Estimates, from a fitted model

# ML-estimated band gap [eV]; ML-estimated Debye temperature [kelvin]; ML-estimated melting temperature [kelvins]; ML-estimated volume per atom [Å³]
Mn3Sr3Ge2Sn3S16 = 2.15 249 1180 24
Cs2AgBiBr5.8I0.2 = 2.17 135 814 36
MgAg2GeSe4 = 1.85 191 1070 25
LiHoTe2 = 1.83 200 1604 28
Na2Sm2Al2P2S7 = 2.55 290 1300 22
B0.9Fe0.1Br3 (P63/m) = 2.68 124 346 29
ZnTa1.85Nb0.15O6 = 3.93 434 1791 11.4
Fe0.97Ni0.03Se = 0.86 205 1218 19.1
Rb0.56Cs1.44HgSe2 = 2.68 114 876 39
KNiVO4·H2O = 2.35 412 1051 11.6
RbP2H5O8 = 7.37 333 634 11.7
Sm6B4CBr6O10 = 4.17 260 1422 18.3
K2.7Na0.3Cu2O4 (Cmcm) = 1.05 298 1049 16.7
K2V2ZnO7 = 3.04 314 1024 16.3
CrBi2PO6 = 2.02 318 1405 13.6
CaBi2S4 = 1.21 216 1180 25
Rb5Li3Dy2Br2Cl12 = 6.75 197 934 28
Cs2NaNbSe4 = 2.44 128 1055 36
Cs2SeI2Br4 = 1.76 115 739 37
Ga(CuS)3 = 1.73 292 1213 17.2
Re2Cl4O13 = 3.51 178 357 16.6
W0.7Cr0.3O3 = 2.29 320 1064 14.2
SrK2Nb2O7 = 3.40 446 1665 14.5
SrClI = 5.86 182 975 32